Estimates, from a fitted model

# ML-estimated Debye temperature [K]; ML-estimated highest zone-centre phonon frequency [THz]; ML-estimated compression modulus [gigapascals]
NdCu9In2 is 280, 7.82, 110
Eu0.99Ca0.01 is 120, 3.03, 11.0
Lu2Rh5CuB2 is 340, 16.9, 199
Mn2.66Rh5Si1.25La0.75 is 340, 10.4, 174
BaTaSe2 is 200, 6.40, 58
Bi1.4V0.6Rh3.5S2 is 220, 11.8, 131
LiPrSi2 is 410, 13.9, 70
CdSn4Ir is 230, 5.75, 85
YCo6Sn6 is 380, 8.50, 130
LuMgNi4 is 340, 9.77, 137
Mg1.8Zn0.2Si is 540, 9.25, 56
Ti1.44Zn1.56 (#194) is 380, 7.74, 107
SrNi2Sb2 (#139) is 230, 6.28, 60
Sn2Pb is 150, 3.51, 45.6
LaPd2Si is 220, 8.65, 99
Ta3Mn7 is 370, 10.4, 178
ZrGeRu is 400, 8.20, 188
LiLuAs2 is 260, 9.69, 67
NiPbSe2 is 180, 6.10, 52
Sm4Ir3Pd is 190, 5.10, 111
TiGeRh is 360, 9.38, 180
RuC2 is 730, 29.7, 318
Ga2TeSe is 190, 8.86, 32.9
CaSi2Ga2O8 is 460, 31.2, 86